Surrogate-model predictions

Task: estimate the ML-HSE06 hybrid DFT result for a vacancy of Hf next to interstitial Be in monoclinic HfO2 [P21/c] (remark: shallow levels aren't counted).
Answer: (0/2−) thermodynamic transition level above the valence band edge 1.54 eV